Machine-learning estimates, not calculations

- alpha-Al2O3 [R-3c], interstitial Cl next to interstitial Cr: ML-HSE06 hybrid DFT pair binding energy for (Cl$_{i}$-Cr$_{i}$) (q = +1) from Cl$_{i}$ (q = 0) + Cr$_{i}$ (q = +1) (isolated defects minus complex) 1.12 eV
- C [Fd-3m], Sn on C's site next to interstitial Co: estimated HSE06 hybrid DFT pair binding energy for (Sn$_{C}$-Co$_{i}$) (q = -1) from Sn$_{C}$ (q = 0) + Co$_{i}$ (q = -1) (isolated defects minus complex) 1.23 eV
- zinc-blende SiGe [F-43m], Sb on Si's site next to interstitial K, an ordered alloy: ML-HSE06 hybrid DFT pair binding energy for n-type limit, E$_F$ = E$_c$ (isolated defects minus complex) 0.03 eV
- alpha-quartz GeO2 [P3121], Be on Ge's site next to Ti on Ge's site: ML-predicted HSE06 hybrid DFT pair binding energy for (Be$_{Ge}$-Ti$_{Ge}$) (q = -2) from Be$_{Ge}$ (q = -2) + Ti$_{Ge}$ (q = 0) (isolated defects minus complex) 0.16 eV